These calculated values have been blurred a little, so none is exact.

In approximate r²SCAN+rVV10 with HSE06 band edges, the hole barrier from C into ZrOS associated with Fd$\bar{3}$m carbon (100)/P2$_{1}$3 zirconium oxysulfide (100) is 0.8 eV.
The entry for In_Ge at the a-Ti$_{0.50}$(Si,Ge)0.50/Si$_{0.5}$Ge$_{0.5}$ contact (plane 2, site 3, 2 Ge + 2 Si neighbours, sample 19) records the approximate r²SCAN (Ansatz, unrelaxed, spin orbit: False) ΔSBH for electrons as 0.3 eV.
Result for F on O's site next to Si on La's site in hexagonal La2O3 (P-3m1) (remark: a level of F_O(0) may be missing), approximate hybrid DFT (HSE06) level, pairing energy for neutral defects (> 0 is attractive): about 0.88 eV.
As for a nearest-neighbor Al$_\text{La}$–v$_\text{O}$ pair in hexagonal lanthana (P$\bar{3}$m1, #164), the (2+/+) CTL above the VBM with approximate DFT (r2SCAN) comes out at about 3.55 eV.
The upper limit on E$_{mig}$ for 3D diffusion that approximate DFT (r2SCAN) assigns to diffusion of silicon-site boron via silicon vacancies in 4H-silicon carbide (q = 0, unpaired electrons: 1) is 7.0 eV.
